Cs₂VF₆ (cesium vanadium fluoride) [Fm3̄m] / ML-HSE06 / electronic permittivity 2.12